{"formula": "HfTiMo", "sg": "P3m1", "xc": "ML-r2SCAN", "modulus of rigidity (G) [GPa]": 46}
{"formula": "CaPa7Fe8Ru16", "sg": "Aem2", "case": "(010) surface", "xc": "ML-r2SCAN", "r2SCAN-calculated hydrogen adsorption energy ΔE_H [eV]": -0.9}
{"formula": "SrZrO3–K0.5Ag0.5TaO3 heterointerface grown on LaScO3(001)", "xc": "an ML model of a dielectric-dependent hybrid+SOC", "remark": "this method failed a lab check", "E_v(first layer) - E_v(second layer) [eV]": -0.7}
{"formula": "H3P", "sg": "P6_3/mmc", "case": "(0001) surface, from the bulk band edges", "xc": "ML-r2SCAN", "ionization potential [eV]": 5.6}